Rough figures, taken from calculations and perturbed at random

According to approximate r2SCAN, interstitial Cl diffusion in SiC (F-43m) (3C, charge +1) has a migration barrier (in all three dimensions) of 1.73 eV.